hexagonal caesium magnesium chloride (space group P63/mmc, hexagonal) by ML-r2SCAN and r2SCAN+rVV10 => ε(0) 6.29
monoclinic C4B8F2NpO3 (space group C2/c, monoclinic) by ML-r2SCAN+rVV10 and HSE06 => ε(0) 7.4